Approximate values from a learned model for possibly hypothetical materials.

With ML-r²SCAN with HSE06's shift, we obtain for amorphous 34.2In2O3-41.6WO3-24.2ZnO (mol%) (remark: a learned potential made the glass; this method failed a lab check) an estimated optical gap E_opt from Tauc extrapolation of 3.6 eV. Calculations on the sodium gallium hydride Na8Ga5H15 in Fd-3, no. 203 with ML-r2SCAN meta-GGA yield a CBM effective mass of 1.1 m_0. Calculations on a neutral Ag vacancy in MgAg5Mn4 in P4/mmm (Ag-rich) with ML-r2SCAN meta-GGA yield an E_form of 0.9 eV. With ML-r2SCAN meta-GGA, we obtain for Na2Ta3Ti9Fe2 intermetallic in Iba2, no. 45 a shear modulus G of 33 GPa. Calculations on TlScGeBr6 in P312 with ML-HSE06 hybrid DFT yield an estimated band gap Eg of 3.6 eV. Calculations on CrSn2Rh intermetallic in Pnma, no. 62 with ML-r2SCAN meta-GGA yield a resistivity ρ at 300 K of 68 μΩ-cm. With ML-r²SCAN with HSE06's shift, we obtain for amorphous W50Sb5Te45 (remark: a learned potential made the glass; this method failed a lab check) an estimated optical gap E_opt from Tauc extrapolation of 1.6 eV. Calculations on amorphous 67.5SiO2-17.9Al2O3-14.6B2O3 (mol%) with ML-r²SCAN with HSE06's shift (remark: a learned potential made the glass; this method failed a lab check) yield an estimated optical gap E_opt from Tauc extrapolation of 7.0 eV.